Machine-learning estimates, not calculations

Calculations on C substituting for Si next to Sc substituting for Si in ZrSiO4 [No. 141] with surrogate HSE06 hybrid DFT yield an association energy ((C_Si-Sc_Si)^+1 from C_Si^+1 + Sc_Si^0, positive if bound) of 0.81 eV. Calculations on Be substituting for Ga next to the O self-interstitial in monoclinic Ga2O3 with ML-estimated HSE06 hybrid DFT yield an association energy (neutral pair from neutral constituents, positive if bound) of 1.58 eV. With ML-estimated HSE06 hybrid DFT, we obtain for Ru migration by the interstitial mechanism in Si [Fd-3m] (diamond-cubic, charge +2) a migration barrier of 1.29 eV. Calculations on interstitial W diffusion in ordered zinc blende InGaAs2 [No. 115] (3+ charge state) with surrogate r2SCAN meta-GGA yield a migration barrier of 1.23 eV. With estimated HSE06 hybrid DFT, we obtain for Be substituting for In next to F substituting for O in c-In2O3 an association energy (neutral pair from neutral constituents, positive if bound) of 2.36 eV. With ML-estimated HSE06 hybrid DFT, we obtain for As on In's site next to Ge on In's site in zinc-blende InP [F-43m] an association energy (neutral pair from neutral constituents, positive if bound) of 0.13 eV. With surrogate HSE06 hybrid DFT, we obtain for P on B's site next to interstitial Cu in cubic BAs [F-43m] an association energy (neutral pair from neutral constituents, positive if bound) of 0.94 eV. Calculations on Sc substituting for Al next to a Cl interstitial in wurtzite AlN with ML-predicted HSE06 hybrid DFT (remark: shallow levels aren't counted) yield a trap level E_t − E_v (+1/0) of 3.03 eV.